Calculated results with some random noise added

monoclinic HfO2 (space group P21/c), tin replacing a hafnium atom paired with an oxygen interstitial by approximate HSE06 -> binding energy of the complex formed via Sn_Hf(0) + O_i(0) → Sn_Hf–O_i(0) 0.04 eV